# Machine-learning estimates

Compound & Space group & Functional & Dielectric loss factor ε″ at 633 nm wavelength \\
\hline
La₆AsS₅ & C2/m & ML-r2SCAN+rVV10 & 2.0 \\